Machine-learning estimates, not calculations

Task: estimate the ML-estimated HSE06 result for Co_C–Hᵢ in diamond (C) (remark: shallow levels aren't counted).
Answer: charge-state transition level (-1/-2) referenced to the VBM 5.08 eV

Q: What does surrogate HSE06 give for diffusion of interstitial Pd in HfO₂ (#29) (polar orthorhombic, doubly positive)?
A: The migration barrier is 2.28 eV.

Q: What does ML-estimated r2SCAN give for Lu migration by the interstitial mechanism in InGaAs2 (P-4m2) (ordered zinc-blende, charge +1)?
A: The migration barrier is 1.01 eV.

Q: What does ML-predicted HSE06 give for C on Ga's site next to F on N's site in wurtzite GaN (P63mc)?
A: The binding energy (isolated defects minus complex) for C_Ga• + F_N× → (C_Ga-F_N)• is 2.09 eV.

Q: What does ML-predicted HSE06 give for Ca on Y's site next to interstitial Cl in cubic Y2O3 (Ia-3)?
A: The binding energy (isolated defects minus complex) for Ca_Y• + Clᵢ• → (Ca_Y-Clᵢ)•• is 0.83 eV.

Q: What does estimated HSE06 give for Ni migration by the interstitial mechanism in ZrO2 (P21/c) (monoclinic, charge +3)?
A: The migration barrier is 3.25 eV.

Q: What does ML-estimated HSE06 give for diffusion of interstitial Au in LiTaO₃ (#161) (rhombohedral, singly negative)?
A: The migration barrier is 1.1 eV.

Q: What does ML-predicted HSE06 give for diffusion of interstitial Hf in TiO₂ (#141) (anatase, doubly positive)?
A: The migration barrier is 1.78 eV.

Q: What does estimated HSE06 give for Hf_W–Coᵢ in 2H-WS₂?
A: The binding energy (isolated defects minus complex) for neutral defects is 1.86 eV.

Task: estimate the surrogate HSE06 result for Ga_Al–P_Al in α-Al₂O₃ (#167).
Answer: binding energy (isolated defects minus complex) for Ga_Al× + P_Al× → (Ga_Al-P_Al)× 0.13 eV

Task: estimate the surrogate HSE06 result for Si_C–Mnᵢ in 4H-SiC.
Answer: binding energy (isolated defects minus complex) for Si_C• + Mnᵢ•• → (Si_C-Mnᵢ)••• 1.33 eV

Task: estimate the surrogate HSE06 result for Au_Si–Nb_Si in c-Si.
Answer: binding energy (isolated defects minus complex) for Au_Si′ + Nb_Si• → (Au_Si-Nb_Si)× 1.2 eV

Task: estimate the surrogate HSE06 result for V_O–Mnᵢ in sinoite (Si₂N₂O) (remark: shallow levels aren't counted).
Answer: charge-state transition level (+2/+1) referenced to the VBM 1.86 eV

Task: estimate the ML-estimated HSE06 result for S_O–Nᵢ in quartz (SiO₂) (#154).
Answer: binding energy (isolated defects minus complex) for S_O× + Nᵢ• → (S_O-Nᵢ)• 1.45 eV

Task: estimate the surrogate HSE06 result for Br_Te–Hf_Cd in zinc-blende CdTe.
Answer: binding energy (isolated defects minus complex) for Fermi energy at mid-gap -0.62 eV

Q: What does ML-estimated HSE06 give for Cuᵢ–Fᵢ in zincite (ZnO) (remark: shallow levels aren't counted)?
A: The charge-state transition level (+1/0) referenced to the VBM is 1.41 eV.

Task: estimate the ML-predicted HSE06 result for an I atom occupying a Ge lattice site next to a vanadium atom occupying a Ge lattice site in zinc-blende SiGe (an ordered alloy) (remark: shallow levels aren't counted).
Answer: charge-state transition level (+1/0) referenced to the VBM 0.81 eV

Q: What does ML-estimated HSE06 give for Ta_Mo–Zn_Mo in molybdenite (MoS₂) (#194)?
A: The binding energy (isolated defects minus complex) for Ta_Mo′ + Zn_Mo′ → (Ta_Mo-Zn_Mo)′′ is -0.28 eV.

Task: estimate the ML-r2SCAN result for N-vacancy-assisted migration of N-site Se in Si₃N₄ (#176) (β-phase, doubly positive).
Answer: migration barrier 5.11 eV

Task: estimate the ML-HSE06 result for Be_Al–Sn_Al in w-AlN.
Answer: binding energy (isolated defects minus complex) for Be_Al× + Sn_Al• → (Be_Al-Sn_Al)• 0.14 eV

Q: What does estimated HSE06 give for Sc_Ga–Coᵢ in InGaZnO₄ (#10) (an ordered alloy)?
A: The binding energy (isolated defects minus complex) for Sc_Ga× + Coᵢ••• → (Sc_Ga-Coᵢ)••• is 0.13 eV.

Q: What does estimated HSE06 give for Cu on In's site next to interstitial F in bixbyite In2O3 (Ia-3)?
A: The binding energy (isolated defects minus complex) for Cu_In′′ + Fᵢ′ → (Cu_In-Fᵢ)′′′ is -0.64 eV.

Task: estimate the estimated HSE06 result for Hf on Mg's site next to N on O's site in MgO (Fm-3m) (remark: shallow levels aren't counted).
Answer: charge-state transition level (0/-1) referenced to the VBM 6.41 eV

Q: What does ML-predicted r2SCAN give for As-vacancy-assisted migration of As-site Si in GaAs (#216) (zinc-blende, doubly negative)?
A: The migration barrier is 2.68 eV.

Task: estimate the ML-estimated HSE06 result for I on O's site next to Na on Sn's site in alpha-SnO (P4/nmm) (remark: shallow levels aren't counted).
Answer: charge-state transition level (+1/0) referenced to the VBM 0.19 eV

Q: What does ML-HSE06 give for In_Zr–V_Hf in HfZrO₄ (#7) (an ordered alloy)?
A: The binding energy (isolated defects minus complex) for In_Zr× + V_Hf× → (In_Zr-V_Hf)× is 0.82 eV.

Task: estimate the estimated HSE06 result for As on Se's site next to Ti on Zn's site in zinc-blende ZnSe (F-43m) (remark: shallow levels aren't counted).
Answer: charge-state transition level (0/-1) under the CBM 0.28 eV

Q: What does ML-r2SCAN give for diffusion of interstitial Bi in Ga₂O₃ (#12) (β-phase, net charge +5)?
A: The migration barrier is 1.88 eV.

Task: estimate the estimated HSE06 result for Ge_Al–K_Al in rhombohedral perovskite LaAlO₃.
Answer: binding energy (isolated defects minus complex) for neutral defects 3.94 eV

Task: estimate the ML-HSE06 result for F_Se–Ni_W in 2H-WSe₂ (remark: shallow levels aren't counted).
Answer: charge-state transition level (0/-1) referenced to the VBM 0.64 eV

Task: estimate the ML-predicted r2SCAN result for diffusion of interstitial Si in ZnTe (#216) (zinc-blende, net charge +4).
Answer: migration barrier 1.51 eV